Zr on Lu's site in LuNbO4 (C2/c) was studied in ML-r2SCAN with HSE06 band edges (remark: further charges may be stable), where its ε(+1/0) − E$_{v}$ equals 4.29 eV. Ca vacancy diffusion in tricalcium tungstate (R-3, No. 148) (ion charge: 2, path: the easiest) was studied in ML-HSE06 on a learned potential's paths, where its migration energy ΔE$_{m}$ equals 1.18 eV.